Surrogate-model predictions for materials that may not exist (not first-principles results).

Q: What does ML-r2SCAN+rVV10 give for Hf₀.₇₇Sc₀.₂₃O₁.₈₈₅ glass (remark: a learned potential made the glass)?
A: The Young's modulus E is 148 GPa.

Q: What does ML-r2SCAN+rVV10 give for amorphous Sb50In8Se42 (remark: a learned potential made the glass)?
A: The Young's modulus E is 26.9 GPa.

Task: estimate the ML-r2SCAN+rVV10 result for amorphous Sn90C5H5 at 2.430 g/cm³ (remark: a learned potential made the glass).
Answer: Young's modulus E 66 GPa

Task: estimate the ML-r2SCAN+rVV10 result for Al₇₇N₁₀Si₁₃ glass (1.791 g/cm3) (remark: a learned potential made the glass).
Answer: Young's modulus E 77 GPa

Task: estimate the ML-r2SCAN+rVV10 result for Ti₀.₄₁Hf₀.₃₄Ge₀.₂₅O₂ glass (remark: a learned potential made the glass).
Answer: Young's modulus E 111 GPa

Task: estimate the ML-r2SCAN+rVV10 result for Si₀.₃₃B₀.₂₆Ca₀.₂₁Y₀.₂O₁.₅₆ glass (remark: a learned potential made the glass).
Answer: Young's modulus E 73 GPa

Task: estimate the ML-r2SCAN+rVV10 result for Hf₀.₅₅Al₀.₃₃La₀.₁₂O₁.₇₇₅ glass (remark: a learned potential made the glass).
Answer: Young's modulus E 137 GPa

Task: estimate the ML-r2SCAN+rVV10 result for Ag₂₃Ge₂₁Te₅₆ glass (remark: a learned potential made the glass).
Answer: Young's modulus E 32.0 GPa

Q: What does ML-r2SCAN+rVV10 give for Si₀.₅₆Hf₀.₃₂Y₀.₀₉Sr₀.₀₃O₁.₉₂₅ glass (remark: a learned potential made the glass)?
A: The Young's modulus E is 84 GPa.

Q: What does ML-r2SCAN+rVV10 give for Ge₂₅S₆₆Sn₉ glass (remark: a learned potential made the glass)?
A: The Young's modulus E is 18.0 GPa.

Q: What does ML-r2SCAN+rVV10 give for K₀.₄₉Si₀.₄₂B₀.₀₉O₁.₂₂ glass (remark: a learned potential made the glass)?
A: The Young's modulus E is 30.2 GPa.

Task: estimate the ML-r2SCAN+rVV10 result for As₇₀Ge₁₁In₁₁Te₈ glass (remark: a learned potential made the glass).
Answer: Young's modulus E 36.5 GPa

Q: What does ML-r2SCAN+rVV10 give for amorphous Al22Sb10Si68 (remark: a learned potential made the glass)?
A: The Young's modulus E is 89 GPa.

Q: What does ML-r2SCAN+rVV10 give for S₉Si₈Te₈₃ glass (remark: a learned potential made the glass)?
A: The Young's modulus E is 18.3 GPa.

Task: estimate the ML-r2SCAN+rVV10 result for H₁Ta₉₉ glass (2.637 g/cm3) (remark: a learned potential made the glass).
Answer: Young's modulus E 171 GPa

Q: What does ML-r2SCAN+rVV10 give for B-H glass (30 at.% H, balance B, 2.347 g/cm3) (remark: a learned potential made the glass)?
A: The Young's modulus E is 349 GPa.

Task: estimate the ML-r2SCAN+rVV10 result for amorphous Ag35Te48S17 (remark: a learned potential made the glass).
Answer: Young's modulus E 32.5 GPa

Task: estimate the ML-r2SCAN+rVV10 result for amorphous B67Ba18Ta15 oxynitride with 13% N (remark: a learned potential made the glass).
Answer: Young's modulus E 51.7 GPa

Q: What does ML-r²SCAN give for B₃₂Ni₆₁Zr₇ glass (remark: a learned potential made the glass; the modulus is about 15% above a fully relaxed glass's)?
A: The Young's modulus E is 162 GPa.

Task: estimate the ML-r²SCAN result for amorphous Mg44Co33B23 (remark: a learned potential made the glass; the modulus is about 15% above a fully relaxed glass's).
Answer: Young's modulus E 87 GPa

Q: What does ML-r2SCAN+rVV10 give for amorphous Al46Si44B10 oxide (remark: a learned potential made the glass)?
A: The Young's modulus E is 83 GPa.

Q: What does ML-r2SCAN+rVV10 give for Hf₀.₉₁La₀.₀₉OxNy glass (N/(N+O) = 0.28) (remark: a learned potential made the glass)?
A: The Young's modulus E is 150 GPa.

Task: estimate the ML-r2SCAN+rVV10 result for amorphous C98H2 at 3.389 g/cm³ (remark: a learned potential made the glass).
Answer: Young's modulus E 723 GPa

Task: estimate the ML-r2SCAN+rVV10 result for B₃C₉₇ glass (2.369 g/cm3) (remark: a learned potential made the glass).
Answer: Young's modulus E 316 GPa